These calculated values have been blurred a little, so none is exact.

For a tetragonal CuAl$_2$(110)/cubic PtP$_2$(100) Schottky contact (remark: this method failed a lab check: a barrier's change between two metals on one substrate), we find the approximate r2SCAN+rVV10 with HSE06 band edges Schottky barrier height for electrons to be about 1.0 eV.
The valence band offset E$_v$(ScAlN$_2$) − E$_v$(GeSe) obtained with approximate r2SCAN+rVV10 with HSE06 band edges for an orthorhombic ScAlN$_2$(100) [wurtzite (11-20)]/orthorhombic GeSe(100) heterostructure is about -2.15 eV.
For the segregation energy from bulk Si of Pb replacing Ge or Si at the interface between Ge and the Si(001) substrate (1.69×10¹⁴ per cm²), approximate r²SCAN yields -0.05 eV.
The approximate r2SCAN+rVV10 with HSE06 band edges value of the valence band offset E$_v$(In$_2$O$_3$) − E$_v$(K$_2$S) for Ia-3 In2O3(110) on Fm-3m K2S(110) is about -0.63 eV.
With approximate r²SCAN, the solute-vacancy binding energy (positive = attractive) for diffusion of molybdenum-site zinc via molybdenum vacancies in bcc Mo is about 0.3 eV.
With the approximate HSE06 functional, the association energy (positive means attraction) for Si$_\text{Hf}^{-2}$ + Y$_\text{Hf}^{-1}$ → (Si$_\text{Hf}$-Y$_\text{Hf}$)$^{-3}$ for a nearest-neighbor Si$_\text{Hf}$–Y$_\text{Hf}$ pair in monoclinic HfO$_2$ (P2$_1$/c) (remark: some electrons of Si_Hf–Y_Hf(-3) may be the host's own; some electrons of Si_Hf(-2) may be the host's own) works out to about 0.07 eV.
